Properties predicted by machine learning for possibly hypothetical materials (not first-principles results).

[ML-r2SCAN] non-crystalline Si22.1Sr14.1Ti1.9O62 (remark: a learned potential made the glass): estimated bandgap energy with band tails included = 3.56 eV
[ML-r2SCAN+rVV10 with HSE06 band edges] monolayer BiOI on Fe(110) (remark: this method failed a lab check): Schottky barrier height for electrons = -0.60 eV
[ML-r2SCAN] TaSnAs3O11 (space group R-3): high-frequency dielectric constant ε∞ (r2SCAN) = 3.53
[ML-r2SCAN] MnPd6Al (space group P4/mmm): bulk elastic modulus = 170 GPa
[ML-r2SCAN with HSE06's shift] non-crystalline Zr25.4Si4.9Ba4.5O65.2 (remark: a learned potential made the glass; this method failed a lab check): estimated optical band gap Eg from the Tauc plot = 5.29 eV
[ML-r2SCAN with HSE06 band edges] AgAlS2 (space group I-42d), Cl on S's site (remark: further charges may be stable): acceptor ionization energy (-/0) = 2.97 eV
[ML-r2SCAN+rVV10 with HSE06 band edges] GeSe(100) covered by V(110) (remark: this method failed a lab check): Schottky barrier height for electrons = 0.33 eV
[ML-r2SCAN with HSE06 band edges] ScSb/AlGaN2(000-1) (remark: this method failed a lab check): Schottky barrier height for electrons = 1.55 eV
[ML-r2SCAN] Hf3Fe3PdTe2 (space group Pnma), (111) face: surface energy = 1.18 J/m^2
[an ML model of the study of a defect (r2SCAN+rVV10, against HSE06's band edges)] Cu2MgSnTe4 (space group I-42m), Rh_i (remark: further charges may be stable): ΔHf of the defect at EF = E_VBM + Eg/2 in its most favorable growth limit = 2.14 eV
[ML-r2SCAN+rVV10 with HSE06 band edges] Pnma SrGd2O4(001) on C2/c BiO2(11-1) (remark: 4f levels left out): valence band lineup (SrGd2O4 measured from BiO2) = 0.59 eV
[ML-HSEsol] BaCaThP2S8 (space group P-1): high-frequency relative permittivity = 4.87
[ML-r2SCAN+rVV10] Rb2Te3 (space group Cmc21), (010) surface, from the bulk band edges: valence band maximum below the vacuum level = 3.75 eV
[ML-r2SCAN+rVV10 with HSE06 band edges] WSe2(0001)/Cu2ZnGeTe4(001) heterostructure: valence band lineup (WSe2 measured from Cu2ZnGeTe4) = -0.37 eV
[ML-r2SCAN+rVV10] Dy2Te5O13 (space group P-1): CBM effective mass = 1.55 m_e
[an ML model of a learned potential] non-crystalline Si–Al–Ta–O–N (26.4 at.% Si, 6.2 at.% Al, 4 at.% Ta, 45.6 at.% O and 17.7 at.% N): mass density ρm = 3.26 g/cm^3